formula & space group & case & functional & defect formation energy [eV] \\
\hline
Cu2InBSe4 & #82 & neutral In monovacancy, In-rich limit & ML-r2SCAN & 2.18 \\
Ti3C2As & #194 & neutral As monovacancy, As-rich limit & ML-r2SCAN & 1.30 \\
brownmillerite Ca2MnAlO5 & - & neutral O monovacancy, O-rich limit & ML-r2SCAN+U & 3.79 \\
Y4Ge2N & #139 & neutral N monovacancy, N-rich limit & ML-r2SCAN & 3.71 \\
YLu2Fe9O18 & #141 & neutral O monovacancy, O-rich limit & ML-r2SCAN & 3.69 \\
Cu16O7N & #217 & neutral O monovacancy, O-rich limit & ML-r2SCAN & 1.99 \\
CaAl2 & #191 & neutral Ca monovacancy, Ca-rich limit & ML-r2SCAN & 2.54 \\
MgMoO3 & Pnma & neutral O vacancy, O-rich & ML-r2SCAN+U & 5.15 \\
Zn3PtO5 & Pmma & neutral Zn vacancy, Zn-rich & ML-r2SCAN & 4.49 \\
Rb3LiU3S8 & #166 & neutral U monovacancy, U-rich limit & ML-r2SCAN+rVV10 & 5.46 \\
Sr9Bi2S6 & #2 & neutral S monovacancy, S-rich limit & ML-r2SCAN+rVV10 & 5.16 \\
WNiPd & #59 & neutral Ni monovacancy, Ni-rich limit & ML-r2SCAN & 2.22 \\
Ti6CSe2 & #136 & neutral Se monovacancy, Se-rich limit & ML-r2SCAN & 4.05 \\
Ni8RhS8 & Fm-3m & neutral S vacancy, S-rich & ML-r2SCAN & 2.72 \\
Ca2GeTe4 & #166 & neutral Te monovacancy, Te-rich limit & ML-r2SCAN+rVV10 & 1.09 \\
Ti5C4N & #166 & neutral N monovacancy, N-rich limit & ML-r2SCAN & 2.79 \\
LaEr3In8Sn2Ge6 & #129 & neutral In monovacancy, In-rich limit & ML-r2SCAN & 0.13 \\
CsAlBP2O8(OH) & P21/c & neutral H vacancy, H-rich & ML-r2SCAN & 3.81 \\
Sr4Ca4Ge7B6 & #26 & neutral Ca monovacancy, Ca-rich limit & ML-r2SCAN & 2.90 \\
Rb5Al3SnPo6Pb & #1 & neutral Al monovacancy, Al-rich limit & ML-r2SCAN+rVV10 & 1.60 \\
Hf2Rh2In & #127 & neutral In monovacancy, In-rich limit & ML-r2SCAN & 2.59 \\
K2CaThF8 & #119 & neutral F monovacancy, F-rich limit & ML-r2SCAN & 6.64 \\
Ag6AuGe2 & #15 & neutral Ag monovacancy, Ag-rich limit & ML-r2SCAN & 0.39 \\
Sr4MgGa2 & #166 & neutral Mg monovacancy, Mg-rich limit & ML-r2SCAN & 0.60 \\